- cubic NbC(100) on tetragonal CuGaS2(110): ML-r²SCAN+rVV10 (remark: this method failed a lab check) W_sep 0.92 J/m²
- orthorhombic IrSi(011) on trigonal Pr2O2Se(0001): ML-r²SCAN+rVV10 (remark: this method failed a lab check) W_sep 1.56 J/m²
- hexagonal Si3N4(0001) on monoclinic LaNbO4(110): ML-r²SCAN+rVV10 (remark: this method failed a lab check) W_sep 2.37 J/m²
- Pm-3m TiRe(110) on Fd-3m Si(110), fit 3: ML-r²SCAN+rVV10 (remark: this method failed a lab check) W_sep 4.25 J/m²
- cubic CaF2(111) on orthorhombic SrH2(100): ML-r²SCAN+rVV10 (remark: this method failed a lab check) W_sep 0.77 J/m²
- cubic RbI(110) on trigonal Ni2In3(0001): ML-r²SCAN+rVV10 (remark: this method failed a lab check) W_sep 0.39 J/m²
- Pm-3m ErMg(110) on Pm-3n Mo3Ga(110), fit 2: ML-r²SCAN+rVV10 (remark: this method failed a lab check) W_sep 3.44 J/m²
- orthorhombic ZrSi(111) on cuprite Cu2O(111): ML-r²SCAN+rVV10 (remark: this method failed a lab check) W_sep 2.56 J/m²